Learned estimates of DFT results for real and hypothetical materials (not first-principles results).

With ML-r2SCAN+rVV10 with HSE06 band edges, we obtain for Zr at the Bi position in monoclinic Bi₂Se₃ [#12] (growth conditions giving the lowest defect formation energy) (remark: further charges may be stable) a defect formation energy with EF halfway between the VBM and CBM of 0.23 eV.
Calculations on interstitial Rh in GaTe [C2/m] with an ML model of the study of a defect (r2SCAN+rVV10, against HSE06's band edges) (remark: further charges may be stable) yield a defect formation energy at mid-gap under the most favorable growth conditions of 1.83 eV.
With ML-r2SCAN with HSE06 band edges, we obtain for a H interstitial in rhombohedral WCa₃O₆ [#148] (growth conditions giving the lowest defect formation energy) (remark: further charges may be stable) a defect formation energy with EF halfway between the VBM and CBM of 0.20 eV.
Calculations on an O self-interstitial in orthorhombic PdP₂O₆ [#53] (growth conditions giving the lowest defect formation energy) with ML-r2SCAN with HSE06 band edges (remark: further charges may be stable) yield a defect formation energy with EF halfway between the VBM and CBM of 2.16 eV.
With ML-r2SCAN with HSE06 band edges, we obtain for Br at the O position in cubic Bi₁₂GeO₂₀ [#197] (growth conditions giving the lowest defect formation energy) (remark: further charges may be stable) a defect formation energy with EF halfway between the VBM and CBM of 1.33 eV.
With an ML model of the study of a defect (r2SCAN+rVV10, against HSE06's band edges), we obtain for a C interstitial in tetragonal In₂CuPSe₂ [#119] (remark: further charges may be stable) a defect formation energy at mid-gap under the most favorable growth conditions of 4.26 eV.
Calculations on Al at the Zr position in monoclinic Zr₃O₃N₂ [#8] (growth conditions giving the lowest defect formation energy) with ML-r2SCAN with HSE06 band edges (remark: further charges may be stable) yield a defect formation energy with EF halfway between the VBM and CBM of 2.09 eV.
Calculations on Al at the Mg position in orthorhombic MgBa₄Si₂N₆ [#70] (growth conditions giving the lowest defect formation energy) with ML-r2SCAN with HSE06 band edges (remark: further charges may be stable) yield a defect formation energy with EF halfway between the VBM and CBM of 0.56 eV.
With ML-r2SCAN+rVV10 with HSE06 band edges, we obtain for Ge at the P position in monoclinic Sn₂CdBeP₄ [#13] (growth conditions giving the lowest defect formation energy) (remark: further charges may be stable) a defect formation energy with EF halfway between the VBM and CBM of 0.98 eV.
Calculations on antisite S on the In sublattice in monoclinic InBS₃ [#9] (growth conditions giving the lowest defect formation energy) with ML-r2SCAN+rVV10 with HSE06 band edges (remark: further charges may be stable) yield a defect formation energy with EF halfway between the VBM and CBM of 1.32 eV.
Calculations on Ag at the In position in tetragonal ordered In₀.₅Ga₀.₅As [#122] (growth conditions giving the lowest defect formation energy) with ML-r2SCAN+rVV10 with HSE06 band edges (remark: further charges may be stable) yield a defect formation energy with EF halfway between the VBM and CBM of 1.41 eV.
With ML-r2SCAN with HSE06 band edges, we obtain for As at the C position in orthorhombic ScB₁₃C [#46] (growth conditions giving the lowest defect formation energy) (remark: further charges may be stable) a defect formation energy with EF halfway between the VBM and CBM of 3.64 eV.
With an ML model of the study of a defect (r2SCAN, against HSE06's band edges), we obtain for Sc at the Hf position in orthorhombic Hf₂PaO₂N₃ [#63] (remark: further charges may be stable) a defect formation energy at mid-gap under the most favorable growth conditions of 1.24 eV.
Calculations on Na on Cd's site in Na2CdSnS4 [Pmn21] (in the growth that favours it most) with ML-r2SCAN with HSE06 band edges (remark: further charges may be stable) yield a defect formation energy with EF halfway between the VBM and CBM of 0.61 eV.
With ML-r2SCAN with HSE06 band edges, we obtain for Ho at the Ag position in triclinic Na₂AgP₃O₉ [#2] (growth conditions giving the lowest defect formation energy) (remark: further charges may be stable) a defect formation energy with EF halfway between the VBM and CBM of 3.47 eV.
Calculations on a Zn interstitial in monoclinic ordered In₀.₂Ga₀.₈As [#4] with an ML model of the study of a defect (r2SCAN+rVV10, against HSE06's band edges) (remark: further charges may be stable) yield a defect formation energy at mid-gap under the most favorable growth conditions of 2.07 eV.